Output of a DFT surrogate for materials that may not exist

| Crystal | Symmetry | Theory | States at Fermi level with spin-orbit coupling [per eV per atom] |
|---|---|---|---|
| SnAsTe₂ | Pmmm, no. 47 | ML-r2SCAN+rVV10 | 0.48 |